{"compound": "orthorhombic Sn12Ta9Zr2Hf", "space_group": "Fmmm", "method": "ML-DFT-r2SCAN", "formation energy [eV per atom]": -0.2}
{"compound": "triclinic Y2Sb2TeSe5", "space_group": "P-1", "method": "ML-r2SCAN+rVV10", "formation energy [eV per atom]": -1.2}
{"compound": "orthorhombic GaNi2Tm6", "space_group": "Immm", "method": "ML-DFT-r2SCAN", "formation energy [eV per atom]": -0.4}
{"compound": "orthorhombic Sn5TeS4", "space_group": "Ama2", "method": "ML-DFT-r2SCAN", "formation energy [eV per atom]": -0.4}
{"compound": "triclinic Sr2Cu13", "space_group": "P-1", "method": "ML-DFT-r2SCAN", "formation energy [eV per atom]": 0.0}
{"compound": "CaPdTeO6", "space_group": "P21/c", "method": "ML-DFT-r2SCAN", "formation energy [eV per atom]": -1.5}
{"compound": "BaMnRuP2", "space_group": "I4/mmm", "method": "ML-DFT-r2SCAN", "formation energy [eV per atom]": -1.0}
{"compound": "trigonal Np7N6F2", "space_group": "P-3m1", "method": "ML-DFT-r2SCAN", "formation energy [eV per atom]": -1.9}
{"compound": "orthorhombic VHf3N2", "space_group": "Fmm2", "method": "ML-DFT-r2SCAN", "formation energy [eV per atom]": -1.3}
{"compound": "Ba5Sn2Bi5", "space_group": "C2/m", "method": "ML-r2SCAN+rVV10", "formation energy [eV per atom]": -0.9}
{"compound": "rhombohedral Ti9Sc8ZnN18", "space_group": "R3m", "method": "ML-DFT-r2SCAN", "formation energy [eV per atom]": -1.9}
{"compound": "monoclinic Ga16LiPb7Te16Se16", "space_group": "C2", "method": "ML-HSEsol", "formation energy [eV per atom]": -0.6}